Machine-learning estimates, not calculations

At the surrogate r²SCAN+rVV10 level, a film of hexagonal PrBr3(10-10) on rhombohedral ZnSnF6(01-12) shows a work of separation of 0.27 J/m². At the surrogate r²SCAN+rVV10 level, a film of hexagonal SrAg5(11-21) on monoclinic TiS3(10-1) (remark: this method failed a lab check: work of separation) shows a work of separation of 1.15 J/m². According to surrogate r²SCAN+rVV10, a film of half-Heusler YNiSb(110) on orthorhombic Al2TiO5(011) has a work of separation of 0.69 J/m². According to surrogate r²SCAN+rVV10, Pt3Sn(111) on LiAlO2(100) (γ-LiAlO2 structure) (remark: this method failed a lab check: a work of adhesion's change between two substrates) has a work of separation of 0.68 J/m². According to surrogate r²SCAN+rVV10, a film of B2 TbZn(100) on orthorhombic MoGe2(101) has a work of separation of 3.58 J/m². According to surrogate r²SCAN+rVV10, a film of cubic LaRu2(110) on cubic AlP(110) (remark: this method failed a lab check: work of separation) has a work of separation of 2.55 J/m². According to surrogate r²SCAN+rVV10, Sc(0001) on MgTiO3(10−14) (ilmenite structure) (remark: this method failed a lab check: a work of adhesion's change between two substrates) has a work of separation of 2.17 J/m². At the surrogate r²SCAN+rVV10 level, Pm-3m LaB6(111) on Fm-3m Au(111) shows a work of separation of 1.83 J/m². At the surrogate r²SCAN+rVV10 level, P63/m Nb3S4(11-20) on Im-3m Na(110) shows a work of separation of 1.02 J/m². At the surrogate r²SCAN+rVV10 level, P63/mmc Zr(10-11) on Fd-3m Ge(110) (remark: this method failed a lab check: work of separation) shows a work of separation of 3.16 J/m². According to surrogate r²SCAN+rVV10, a film of orthorhombic NbB(010) on cubic Sc3InN(111) has a work of separation of 3.45 J/m². According to surrogate r²SCAN+rVV10, a film of tetragonal YB4(001) on body-centered cubic Na(111) has a work of separation of 2.12 J/m².